Machine-learning estimates, not calculations

Formula; Functional; Remark; Ideal work of separation [J m-2]
Ba(110) on top of Sc-terminated aluminium diboride-type ScB₂(0001); ML-r2SCAN+rVV10; this method has passed no lab check, and failed one on pairs that react; 1.39
Ti(101̄1) on top of polar orthorhombic ZrO₂(110); ML-r2SCAN+rVV10; this method failed a lab check: work of separation; 3.17
Pt(111) on top of Al₂O₃(100) (β-gallia type); ML-r2SCAN+rVV10; this method failed a lab check: a work of adhesion's change between two substrates; 0.67
Pnma Ni2Ge(001) on R-3m NaHoS2(0001); ML-r2SCAN+rVV10; this method failed a lab check: work of separation; 0.86